Properties predicted by machine learning for possibly hypothetical materials (not first-principles results).

At the ML-r2SCAN+rVV10 with HSE06 band edges level, As vacancy in AuIn8As7S32 [P1] (in the growth that favours it most) (remark: further charges may be stable) shows a defect formation energy at mid-gap of 1.38 eV.

According to ML-r2SCAN+rVV10 with HSE06 band edges, Al at the Si position (AlSi) in GeSiS3 [P2_1/c] (under the most favorable growth conditions for the defect) (remark: further charges may be stable) has a defect formation energy at mid-gap of 0.04 eV.

At the ML model of the study of a defect (r2SCAN, against HSE06's band edges) level, a H interstitial (H_i) in PtSe [P4_2/mbc] (remark: further charges may be stable) shows a ΔHf of the defect at EF = E_VBM + Eg/2 in its most favorable growth limit of 0.75 eV.

At the ML model of the study of a defect (r2SCAN+rVV10, against HSE06's band edges, with one trapped carrier's self-interaction removed) level, Al at the In position (AlIn) in Ba4In2Te2Se5 [P4/mbm] (remark: further charges may be stable) shows a ΔHf of the defect at EF = E_VBM + Eg/2 in its most favorable growth limit of -0.04 eV.

At the ML-r2SCAN+rVV10 with HSE06 band edges level, As on O's site in Gd3NbO7 [Cmcm] (in the growth that favours it most) (remark: further charges may be stable) shows a defect formation energy at mid-gap of 2.17 eV.

According to ML-r2SCAN with HSE06 band edges, interstitial O in SiGe7O16 [I4/mmm] (in the growth that favours it most) (remark: further charges may be stable) has a defect formation energy at mid-gap of 4.71 eV.

According to an ML model of the study of a defect (r2SCAN+rVV10, against HSE06's band edges), O on Hf's site in Ag2ZnHfTe2S2 [C2] (remark: further charges may be stable) has a ΔHf of the defect at EF = E_VBM + Eg/2 in its most favorable growth limit of 2.93 eV.

At the ML model of the study of a defect (r2SCAN, against HSE06's band edges, with one trapped carrier's self-interaction removed) level, a Ca interstitial (Ca_i) in BaLaRhTiO6 [P2_1/m] (remark: further charges may be stable) shows a ΔHf of the defect at EF = E_VBM + Eg/2 in its most favorable growth limit of 5.63 eV.